Estimated by a model fitted to DFT

Crystal, Method, Remark, W_sep [J/m^2]
P4/mmm BaNb4O6(100) on Pm-3m ScAl3(110), surrogate r2SCAN+rVV10, -, 2.26
Mo3Ga(111) [Pm-3n] on HfTe5(010) [Cmcm], surrogate r2SCAN+rVV10, -, 1.9
LiGa(100) [Fd-3m] on TiO(201) [C2/m], surrogate r2SCAN+rVV10, -, 1.97
HfSi(001) [Pnma] on YbSi2(10-11) [P6/mmm], surrogate r2SCAN+rVV10, -, 1.86
Ba2PCl(10-14) [R-3m] on GaN(110) [F-43m], surrogate r2SCAN+rVV10, -, 1.39
TiTe2(0001) [P-3m1] on CrSb(10-10) [P63/mmc], surrogate r2SCAN+rVV10, -, 0.28
TmIn3(100) [Pm-3m] on 4H SiC(0001)A, surrogate r2SCAN+rVV10, this method failed a lab check: work of separation, 3.37
I-42m NiSi3P4(100) on Pm-3m SrMnO3(100), surrogate r2SCAN+rVV10, -, 1.74